Machine-learning estimates, not calculations

At the ML-estimated r2SCAN+rVV10 level, P63/mmc WSe2(0001) on F-43m BP(111)A shows a work of separation of 0.7 J/m².
At the ML-estimated r2SCAN+rVV10 level, a film of LaRu₂ (100) on ZrH₂ (101) shows a work of separation of 2.5 J/m².
According to ML-estimated r2SCAN+rVV10, a film of TiRu (111) on BiF₃ (100) (remark: this method failed a lab check: work of separation) has a work of separation of 2.3 J/m².